Learned estimates of DFT results for possibly hypothetical materials

Task: estimate the ML-r²SCAN result for a-Al$_{28}$B$_{13.8}$O$_{48.8}$N$_{9.3}$ (remark: a learned potential made the glass).
Answer: static dielectric constant ε$_0$ 7.3

Task: estimate the ML-r2SCAN+rVV10 result for orthorhombic Ni$_5$B$_6$ (Cmmm).
Answer: E$_f$ -0.1 eV per atom

Q: What does an ML model of a dielectric-dependent hybrid + spin-orbit coupling give for an AgNbO$_3$/YSc$_{0.5}$In$_{0.5}$O$_3$ heterostructure on a (001) Y$_{0.5}$Bi$_{0.5}$Sc$_{0.5}$Lu$_{0.5}$O$_3$ substrate (remark: this method failed a lab check)?
A: The conduction band discontinuity ΔE$_c$ (positive if higher in YSc$_{0.5}$In$_{0.5}$O$_3$) is 3.2 eV.

Task: estimate the ML-r²SCAN result for monoclinic Cs$_{16}$Na$_8$CrH$_{27}$ (C2/c).
Answer: electron band mass 1.2 m0

Q: What does an ML model of the study of adsorption in HSE06 (starting from r2SCAN's structures) give for the (10-10) surface of Ba3Nb2CoO9 (P63mc)?
A: The HSE06 adsorption energy of CO is -0.4 eV.

Task: estimate the ML-HSE result for the point defect $\mathrm{V_{Cu}}$ in orthorhombic Lu$_3$CuAgBiO$_6$ (Pmm2) (remark: further charges may be stable).
Answer: acceptor level (−/0) above E$_v$ 0.1 eV

Q: What does ML-r2SCANh give for KAgPbAs2S5 (P-1) (remark: without LO-TO splitting)?
A: The highest phonon wavenumber at q = 0 (without LO–TO splitting) is 380 cm^-1.

Task: estimate the ML-r²SCAN result for monoclinic SrMgZn$_2$Cd$_2$As$_4$ (Cm).
Answer: elastic shear modulus 29 GPa

Q: What does ML-r²SCAN give for orthorhombic In$_3$AsS (010) (Cmcm)?
A: The surface energy σ is 0.4 J m-2.

Q: What does ML-HSE give for orthorhombic RbNa$_2$Ti$_3$Br$_9$ (Amm2)?
A: The estimated band gap is 1.7 eV.

Task: estimate the ML-r²SCAN result for a crystalline CdNb/amorphous HfSiO$_4$ gate stack, interfacial oxygen 7 nm⁻² (remark: a learned potential made the glass; this method failed a lab check).
Answer: EWF 4.5 eV

Task: estimate the ML-r²SCAN result for trigonal Ba$_4$Zn$_4$Ge$_2$Te$_5$Se$_2$ (P3).
Answer: bulk modulus K 36 GPa

Task: estimate the ML-r2SCAN+rVV10 result for Cu(001) deposited on MgO(110) (remark: this method failed a lab check).
Answer: interfacial work of separation 1.8 J m-2

Q: What does ML-r2SCAN+rVV10 with HSE06 band edges give for a TmAu(110) contact on SrTiO$_3$(110) (remark: this method failed a lab check; 4f levels left out)?
A: The n-type Schottky barrier height is 0.1 eV.

Task: estimate the ML-r²SCAN result for Cu3AlH4 (Cmmm).
Answer: E$_f$ 0.0 eV per atom

Q: What does ML-HSE06 + spin-orbit coupling give for an InP/AlGaSb (37.5% Al) heterostructure on a (001) ZnTe substrate (remark: this method failed a lab check)?
A: The conduction band discontinuity ΔE$_c$ (positive if higher in Al$_{0.375}$Ga$_{0.625}$Sb) is 0.8 eV.

Q: What does ML-r²SCAN give for amorphous Fe65P18Ta17 (remark: a learned potential made the glass)?
A: The energy of formation ΔE$_f$ is -0.1 eV per atom.

Q: What does ML-r2SCAN+rVV10 give for monoclinic Ba$_2$AuI$_3$ (112) (P2$_1$/m)?
A: The surface energy σ is 0.4 J m-2.

Task: estimate the ML-HSE06 + spin-orbit coupling result for a Zn$_{0.9375}$Cd$_{0.0625}$S$_{0.125}$Te$_{0.875}$/InP heterostructure on a (001) GaAs substrate (remark: this method failed a lab check).
Answer: conduction band discontinuity ΔE$_c$ (positive if higher in InP) -0.7 eV

Task: estimate the ML-r2SCAN with HSE06's shift result for amorphous Ge37Si24Te18Se21 (remark: a learned potential made the glass; this method failed a lab check).
Answer: estimated Tauc gap 0.8 eV

Task: estimate the ML-r²SCAN result for hexagonal Hf$_{18}$Ta$_2$V$_4$O$_{51}$ (P6$_3$/m).
Answer: E$_f$ -3.5 eV per atom

Task: estimate the ML-r²SCAN result for rhombohedral La$_7$AcY$_6$N$_{14}$ (R$\bar{3}$).
Answer: E$_f$ -1.6 eV per atom

Task: estimate the ML-HSE result for the point defect $\mathrm{Te_{Ba}}$ in monoclinic Ba$_4$Sr$_2$Hg$_3$Te$_6$ (P2/c) (remark: further charges may be stable).
Answer: acceptor level (−/0) above E$_v$ 0.9 eV

Q: What does ML-r²SCAN give for CoCdI4 (P-1)?
A: The bulk modulus K is 10 GPa.

Q: What does ML-r²SCAN give for orthorhombic BaCa$_2$Th$_2$RuPt$_2$ (Amm2)?
A: The elastic shear modulus is 20 GPa.

Q: What does ML-r²SCAN give for triclinic SiNi$_6$P$_2$Pt$_3$ (P$\bar{1}$)?
A: The plasma frequency ω$_p$ is 3.4 eV.

Q: What does ML-r²SCAN give for a-Te$_{29.1}$Ta$_{3.6}$O$_{67.3}$ (remark: a learned potential made the glass)?
A: The static dielectric constant ε$_0$ is 24.

Q: What does ML-r2SCAN+rVV10 give for amorphous germanium-silicon-sulfur (27 at.% Ge, 16 at.% Si and 57 at.% S) (remark: a learned potential made the glass)?
A: The energy of formation ΔE$_f$ is -0.4 eV per atom.

Q: What does ML-r²SCAN give for the neutral point defect $\mathrm{V_{O}}$ in orthorhombic Be$_6$BPO$_4$N$_4$ (Pnma) (O-rich)?
A: The formation enthalpy is 6.9 eV.

Q: What does ML-r2SCAN+rVV10 with HSE06 band edges give for Sb on Te's site in MoTe2 (P63/mmc) (remark: further charges may be stable)?
A: The donor level (0/+) above E$_v$ is 0.1 eV.

Task: estimate the ML-r2SCAN and HSE06 result for monoclinic Na$_2$BiInS$_4$ (P2/m).
Answer: low-frequency dielectric constant 31

Task: estimate the ML-HSE result for the point defect $\mathrm{Al_{Zn}}$ in triclinic AgZn$_3$GaSe$_5$ (P1) (remark: further charges may be stable).
Answer: donor level (0/+) above E$_v$ 2.0 eV